Estimated by a model fitted to DFT

| compound | space group | system | functional | remark | result |
|---|---|---|---|---|---|
| 4H-SiC | - | pair made of substitutional Au on the C site and substitutional N on the C site | ML-estimated HSE | shallow levels aren't counted | E_CBM - E(2+/+) 2.68 eV |
| α-Al2O3 | R-3c | Ag on Al's site next to a vacancy of O | estimated HSE | shallow levels aren't counted | E(+/0) - E_VBM 1.17 eV |
| β-Si3N4 | P63/m | Mg on Si's site next to Sc on Si's site | ML-HSE | shallow levels aren't counted | E(+/0) - E_VBM 0.29 eV |
| antiferrodistortive TiSrO3 | - | pair made of substitutional Mg on the Ti site and substitutional Ta on the Sr site | ML-estimated HSE | - | binding energy (isolated defects minus complex) for Fermi level at the host's own trapped hole's level 0.29 eV |